{"formula": "YAu/CdS(0001) interface", "xc": "ML-r2SCAN with HSE06 band edges", "remark": "this method failed a lab check", "electron barrier [eV]": -0.34}
{"formula": "NiGa/GaN(0001) interface", "xc": "ML-r2SCAN with HSE06 band edges", "remark": "this method failed a lab check", "electron barrier [eV]": 1.20}
{"formula": "OsB₂/InAlP₂(001) interface", "xc": "ML-r2SCAN with HSE06 band edges", "remark": "this method failed a lab check", "electron barrier [eV]": 1.04}
{"formula": "K/c-BN(001) interface", "xc": "ML-r2SCAN with HSE06 band edges", "remark": "this method failed a lab check", "electron barrier [eV]": 2.54}
{"formula": "Ca₂N/6H-SiC(0001̄) interface", "xc": "ML-r2SCAN with HSE06 band edges", "remark": "this method failed a lab check", "electron barrier [eV]": 2.70}
{"formula": "MgY/diamond(110) interface", "xc": "ML-r2SCAN with HSE06 band edges", "remark": "this method failed a lab check", "electron barrier [eV]": 4.32}
{"formula": "V/GaN(101̄0) interface", "xc": "ML-r2SCAN with HSE06 band edges", "remark": "this method failed a lab check", "electron barrier [eV]": 0.64}
{"formula": "MgPd on F-terminated diamond(110)", "xc": "ML-r2SCAN with HSE06 band edges", "remark": "this method failed a lab check", "electron barrier [eV]": 0.56}
{"formula": "Ru₂B₃/AlP(001) interface", "xc": "ML-r2SCAN with HSE06 band edges", "remark": "this method failed a lab check", "electron barrier [eV]": 0.68}
{"formula": "YGa2 on O-terminated diamond(110)", "xc": "ML-r2SCAN with HSE06 band edges", "remark": "this method failed a lab check", "electron barrier [eV]": 3.81}
{"formula": "ZrZn₂/Ge(001) interface", "xc": "ML-r2SCAN with HSE06 band edges", "remark": "this method failed a lab check", "electron barrier [eV]": 0.42}
{"formula": "ZrW₂/GaP(001) interface", "xc": "ML-r2SCAN with HSE06 band edges", "remark": "this method failed a lab check", "electron barrier [eV]": 0.99}
{"formula": "FeB₄/diamond(001) interface", "xc": "ML-r2SCAN with HSE06 band edges", "remark": "this method failed a lab check", "electron barrier [eV]": 4.55}
{"formula": "WSi₂/β-Ga₂O₃(100) interface", "xc": "ML-r2SCAN with HSE06 band edges", "remark": "this method failed a lab check", "electron barrier [eV]": 0.47}
{"formula": "Mg₃La/InP(110) interface", "xc": "ML-r2SCAN with HSE06 band edges", "remark": "this method failed a lab check", "electron barrier [eV]": 0.13}
{"formula": "RhPb₂/InAlAs₂(001) interface", "xc": "ML-r2SCAN with HSE06 band edges", "remark": "this method failed a lab check", "electron barrier [eV]": 0.65}
{"formula": "ZrC on c-BN(110)", "xc": "ML-r2SCAN with HSE06 band edges", "remark": "this method failed a lab check", "electron barrier [eV]": 3.13}
{"formula": "CoSn₂/β-Ga₂O₃(001) interface", "xc": "ML-r2SCAN with HSE06 band edges", "remark": "this method failed a lab check", "electron barrier [eV]": 0.82}
{"formula": "CaGe/3C-SiC(001) interface", "xc": "ML-r2SCAN with HSE06 band edges", "remark": "this method failed a lab check", "electron barrier [eV]": 0.40}
{"formula": "CoGa3 on AlGaN2(10-10)", "xc": "ML-r2SCAN with HSE06 band edges", "remark": "this method failed a lab check", "electron barrier [eV]": 1.85}
{"formula": "TiSi on AlN(000-1)", "xc": "ML-r2SCAN with HSE06 band edges", "remark": "this method failed a lab check", "electron barrier [eV]": 2.15}
{"formula": "CuAl/CdTe(001) interface", "xc": "ML-r2SCAN with HSE06 band edges", "remark": "this method failed a lab check", "electron barrier [eV]": 0.24}
{"formula": "Gd/6H-SiC(0001̄) interface", "xc": "ML-r2SCAN with HSE06 band edges", "remark": "this method failed a lab check; 4f levels left out", "electron barrier [eV]": 2.05}
{"formula": "NiAs2 on InP(001)", "xc": "ML-r2SCAN with HSE06 band edges", "remark": "this method failed a lab check", "electron barrier [eV]": 0.51}